Surrogate-model predictions

Crystal  Space group  System  Theory  Remark  Result
molybdenite (molybdenum disulfide)  P63/mmc, hexagonal  complex formed by a gallium dopant on a molybdenum site and an interstitial hydrogen atom  ML-HSE06  shallow levels aren't counted  (0/−1) charge transition level above the VBM 0.09 eV
theta-alumina  C2/m, monoclinic  complex formed by a rhenium dopant on an aluminum site and a zinc dopant on an aluminum site  ML-estimated HSE06  shallow levels aren't counted  (−1/−2) charge transition level above the VBM 6.02 eV
β-gallium oxide  C2/m, monoclinic  complex formed by an indium dopant on a gallium site and a sodium dopant on a gallium site  ML-HSE06  shallow levels aren't counted  (+1/0) charge transition level above the VBM 0.62 eV
4H-SiC  P63mc  Sb on C's site next to interstitial Li  ML-predicted HSE06  shallow levels aren't counted  (+2/0) charge transition level above the VBM 2.47 eV
α-calcium fluoride  -  complex formed by a magnesium dopant on a calcium site and an interstitial carbon atom  ML-predicted HSE06  shallow levels aren't counted  (+2/+1) charge transition level above the VBM 4.02 eV
alpha-quartz SiO2  P3221  Al on Si's site next to Be on Si's site  surrogate HSE06  shallow levels aren't counted  (0/−1) charge transition level above the VBM 1.9 eV
monoclinic hafnium oxide  -  complex formed by a niobium dopant on a hafnium site and a selenium dopant on an oxygen site  ML-estimated HSE06  shallow levels aren't counted  (+5/+3) charge transition level above the VBM 0.96 eV
wurtzite BeO  P63mc  La on Be's site next to a vacancy of O  surrogate HSE06  shallow levels aren't counted  (−1/−2) charge transition level above the VBM 8.31 eV
AlAs (aluminum arsenide)  -  complex formed by a calcium dopant on an aluminum site and a nickel dopant on an aluminum site  ML-estimated HSE06  shallow levels aren't counted  (0/−1) charge transition level above the VBM 0.49 eV
zinc-blende GaAs  F-43m  Ge on Ga's site next to Nb on Ga's site  estimated HSE06  shallow levels aren't counted  (+2/+1) charge transition level above the VBM 0.42 eV
ceria (CeO2)  Fm-3m  Ga on Ce's site next to interstitial Li  ML-predicted HSE06  shallow levels aren't counted  (+1/0) charge transition level above the VBM 0.73 eV
cubic Y2O3  Ia-3  In on Y's site next to Ta on Y's site  ML-predicted HSE06  shallow levels aren't counted  (+2/+1) charge transition level above the VBM 4.43 eV
GaN (gallium nitride)  -  complex formed by an interstitial beryllium atom and an interstitial beryllium atom  estimated HSE06  shallow levels aren't counted  (+4/+2) charge transition level above the VBM 2.53 eV
tetragonal strontium titanate  -  complex formed by a boron dopant on a titanium site and a sodium dopant on a strontium site  surrogate HSE06  shallow levels aren't counted  (0/−1) charge transition level above the VBM 0.64 eV
sinoite (disilicon dinitride oxide)  -  complex formed by a fluorine dopant on a nitrogen site and a sulfur dopant on an oxygen site  estimated HSE06  shallow levels aren't counted  (+2/0) charge transition level above the VBM 2.74 eV
Ge (germanium)  -  complex formed by a substitutional copper atom and an interstitial carbon atom  ML-estimated HSE06  shallow levels aren't counted  (−1/−2) charge transition level above the VBM 0.57 eV